Output of a DFT surrogate for real and hypothetical materials (not calculations):

Calculations on Mn2TiS4 (Pnma) with ML-r²SCAN+rVV10 yield a constant-volume specific heat (Cv, 298 K) of 0.551 J g⁻¹ K⁻¹.

Calculations on a Ti(0001)/tetragonal zirconia-structured ZrO2(001) stack with ML-r²SCAN+rVV10 (remark: this method failed a lab check) yield a wetting angle θ of 73 °.